Co3Pt on amorphous ZrO2 was studied in ML-DFT-r2SCAN (remark: a learned potential made the glass; this method failed a lab check), where its effective workfunction Φ_eff equals 4.56 eV.